Surrogate-model predictions

ML-predicted r2SCAN+rVV10 predicts that Fm-3m Fe3Al(100) on Cmcm ZrSi2(010) has an ideal work of separation of 4.49 J m⁻². ML-predicted r2SCAN+rVV10 predicts that P4/nmm TaMoN(001) on Fm-3m Cu(100) has an ideal work of separation of 2.05 J m⁻². ML-predicted r2SCAN+rVV10 predicts that cubic Ca<sub>3</sub>SnO(110) deposited on tetragonal GeO<sub>2</sub>(110) has an ideal work of separation of 1.34 J m⁻². ML-predicted r2SCAN+rVV10 predicts that rhombohedral Ni<sub>3</sub>Se<sub>2</sub>(10-11) deposited on orthorhombic SrN<sub>6</sub>(001) (remark: this method failed a lab check: work of separation) has an ideal work of separation of 0.49 J m⁻². ML-predicted r2SCAN+rVV10 predicts that monoclinic ZrTe<sub>3</sub>(001) deposited on CrB-type NiB(010) has an ideal work of separation of 1.06 J m⁻². ML-predicted r2SCAN+rVV10 gives P-31c Ti3O(0001) on Fm-3m TiN(100) an ideal work of separation of 3.16 J m⁻². ML-predicted r2SCAN+rVV10 predicts that C2/m Ni3Sn4(20-1) on Pm-3m LaZn(100) has an ideal work of separation of 2.68 J m⁻². ML-predicted r2SCAN+rVV10 predicts that cubic PdCu<sub>3</sub>(111) deposited on cuprite Cu<sub>2</sub>O(111) (remark: this method failed a lab check: work of separation) has an ideal work of separation of 2.12 J m⁻².